glassy Sr₀.₄₇Si₀.₄₃Al₀.₁O₁.₄₈ by ML-r2SCAN+rVV10 (remark: a learned potential made the glass) → formation energy E_f -3.23 eV per atom
BaNi₂O₄ in P2/c, no. 13 by ML-r2SCAN+U → electron effective mass 3.4 m_0
Be₅BO₅N (01-11) surface in P3m1, no. 156, from the bulk band edges by ML-r²SCAN → ionization potential (IP) 6.55 eV
Sc₃TiIr₂ in Cm, no. 8 by ML-r²SCAN → E_f -0.80 eV per atom
SrPd₅ (10-10)/KCl (100) contact by ML-r2SCAN+rVV10 with HSE06 band edges (remark: this method failed a lab check) → n-type Schottky barrier 2.58 eV
Zn₃PtO₅ in P2₁/m, no. 11 by ML-r2SCAN+rVV10 → hole mass 1.92 m_0
β-Al0.5In0.25Ga1.25O3/β-Al1.5Ga0.5O3 on β-Ga2O3(−201) by an ML model of a dielectric-dependent hybrid + SOC (remark: this method failed a lab check) → hole barrier from β-Al₀.₅In₀.₂₅Ga₁.₂₅O₃ into β-Al₁.₅Ga₀.₅O₃ 0.52 eV
R-3m KPrS2(10-14) on Fm-3m SrO(100), fit 2 by ML-r2SCAN+rVV10 (remark: this method failed a lab check) → work of separation (WoS) 0.58 J/m²
Rb2Pt3Se4 in Ibca, at 300 K by ML-r²SCAN → isotope-pure lattice thermal conductivity (LTC) 1.38 W m⁻¹ K⁻¹
glassy Ta₀.₆₄Ga₀.₃₆O₂.₁₄ by ML-r2SCAN+rVV10 (remark: a learned potential made the glass) → tensile modulus 88 GPa
Ga4Te3H4Se in Pnnm by ML-r2SCAN+rVV10 → shear modulus 13.4 GPa
SrN₂O₆ (100) on top of hexagonal CdS (11-20) by ML-r2SCAN+rVV10 with HSE06 band edges → hole barrier from SrN₂O₆ into CdS -2.76 eV
ordered Ge₀.₅Si₀.₅Se₂ in I222, no. 23 by ML-HSE06 → ion-clamped dielectric constant 5.58
CuNiSe2 in Pc by ML-r²SCAN → ħω_p 2.79 eV
crystalline NbTaC₂ deposited on amorphous ZrO₂, with 7 interfacial O atoms per nm² by ML-r²SCAN (remark: a learned potential made the glass) → work of separation with slabs frozen at the interface geometry 2.86 J/m²
Bi14Mg3Ni5Sr2O48 in P2 by ML-r2SCAN+U → predicted VBM–CBM gap 0.31 eV